amorphous Ti89Si11 oxynitride with 28% N / ML-DFT-r2SCAN (remark: a learned potential made the glass) / predicted Eg including tail states: 2.00 eV
amorphous Y42As41Sc17 oxynitride with 15% N / ML-DFT-HSE06 (remark: a learned potential made the glass) / predicted Eg including tail states: 4.12 eV
amorphous Si45Sc30Al25 oxide / ML-DFT-r2SCAN (remark: a learned potential made the glass) / predicted Eg including tail states: 4.28 eV
amorphous Se0.38S0.34As0.24Sb0.04 / ML-DFT-HSE06 (remark: a learned potential made the glass) / predicted band gap excluding tail states: 2.28 eV